Values estimated by a neural network for known or invented materials

K₃LaU₂Se₆ (#12); ML-r²SCAN; electronic permittivity: 6.91
Ca2HfSnO6 (R3); ML-HSE; electronic permittivity: 3.69
Sr₂GaRuO₆ (#87); ML-HSE; electronic permittivity: 5.27
Cs₃LaAc₂Te₆ (#12); ML-HSE; electronic permittivity: 5.20
SrIn₄AlTe₈ (#1); ML-r2SCAN and r2SCAN+rVV10; electronic permittivity: 8.2
NaLiPb2Cl6 (R3); ML-HSE; electronic permittivity: 3.52
TiGeO4 (I41/amd); ML-r²SCAN; electronic permittivity: 5.27
Hf7MgO15 (Pm-3); ML-r²SCAN; electronic permittivity by r2SCAN: 4.61
Sr₉Na₂Cd₄O₁₄ (#12); ML-r²SCAN; electronic permittivity by r2SCAN: 3.87
Rb₃Li₇Hf₃IrO₁₃ (#15); ML-r²SCAN; electronic permittivity by r2SCAN: 3.85
Ba₄Nb₂WO₁₂ (#160); ML-r²SCAN; electronic permittivity: 4.62
LiRh(SO₄)₂ (#12); ML-r2SCANh; electronic permittivity: 3.23